| Compound | Space group | Method | E_f [eV atom⁻¹] |
|---|---|---|---|
| CsAs₄O₆Cl | P6/mmm, #191 | ML-r2SCAN+rVV10 | -1.51 |
| TlMnTiS₃ | Cmcm, #63 | ML-r²SCAN | -1.12 |